amorphous Si65Al35 oxynitride with 32% N
functional: ML-r2SCAN with HSE06's shift
remark: a learned potential made the glass; this method failed a lab check
predicted optical gap E_opt from Tauc extrapolation: 5.5 eV

Hg0.375Cd0.625S0.0625Se0.9375/InAs0.375P0.5Sb0.125 heterojunction on a (001) InP substrate
functional: ML-HSE06 with spin–orbit coupling
remark: this method failed a lab check
CBO (InAs0.375P0.5Sb0.125 − Hg0.375Cd0.625S0.0625Se0.9375): 0.5 eV

Si20Se66Ge14 glass
functional: ML-r2SCAN with HSE06's shift
remark: a learned potential made the glass; this method failed a lab check
predicted optical gap E_opt from Tauc extrapolation: 1.9 eV

orthorhombic MgBr2 (Ibam)
functional: ML-r2SCAN and r2SCAN+rVV10
ε(0): 4.7

CuInSiTe4 (I-4)
functional: ML-r2SCAN+rVV10
remark: without LO-TO splitting
highest Γ-point phonon frequency: 359 cm-1

non-crystalline Ba24Ga15Sn61
functional: ML-r2SCAN with HSE06's shift
remark: a learned potential made the glass; this method failed a lab check
predicted optical gap E_opt from Tauc extrapolation: 1.1 eV

orthorhombic AgAlSeS (I212121), nickel substitutional on aluminum, under the most favorable growth conditions for the defect
functional: ML-r2SCAN+rVV10 with HSE06 band edges
remark: further charges may be stable
E_form (E_F at midgap): 0.8 eV

tetragonal ordered Ba1.5Sr0.5Ta2O7 (P-421m)
functional: ML-r2SCAN+rVV10
formation energy per atom: -3.4 eV per atom

NbRh3 on aluminum phosphide (001)
functional: ML-r2SCAN with HSE06 band edges
remark: this method failed a lab check
Schottky barrier to the conduction band: 0.7 eV

hexagonal Ti5HgB8 (P-6m2)
functional: ML-r²SCAN
intrinsic resistivity at 300 K: 16 μΩ·cm

C2/m As2Te3(001) on Fm-3m Cs2TeCl6(110)
functional: ML-r2SCAN+rVV10
remark: this method failed a lab check
work of separation per unit area: 0.2 J/m2

Ga0.875In0.125Sb/InP0.1875As0.8125 heterojunction on a (001) InAs0.8125P0.1875 substrate
functional: ML-HSE06 with spin–orbit coupling
remark: this method failed a lab check
CBO (InAs0.8125P0.1875 − In0.125Ga0.875Sb): -0.8 eV

monoclinic Mg3Fe2Ge4O14 (C2/c)
functional: ML-r2SCAN+U
effective hole mass: 9 m_0

Au2Ga on silicon(100), with Er segregated at the interface
functional: ML-r²SCAN
specific interface energy γ_i: 0.1 J/m2

trigonal HfTa5Fe3Si8B2(0001) (P-31m)
functional: ML-r²SCAN
ΔE_ads(OOH) at the r²SCAN level: 2.8 eV

orthorhombic SmPt2Pb(001) (Pmma)
functional: an ML model of the study of adsorption in HSE06+D4 (starting from r2SCAN+rVV10's structures)
adsorption energy E_ads of CO calculated using HSE06 with the D4 dispersion correction: -0.5 eV